YNi6Au (P4/mmm) by ML-DFT (r2SCAN) → plasma frequency ωp 3.9 eV
ordered Hf₀.₂₅Zr₀.₇₅P (#156) by ML-DFT (r2SCAN) → plasma frequency ωp 3.1 eV